formula & functional & remark & result \\
\hline
Al$_{0.82}$B$_{0.18}$O$_{1.5}$ glass & ML-r²SCAN+rVV10 & a learned potential made the glass & ρ 2.99 g/cm³ \\
amorphous Ba$_{0.8}$Ge$_{0.2}$O$_{1.2}$/Si gate stack & ML-r²SCAN with hybrid band edges & a learned potential made the glass; this method failed a lab check & conduction band discontinuity (Ba$_{0.8}$Ge$_{0.2}$O$_{1.2}$ minus Si) 1.11 eV \\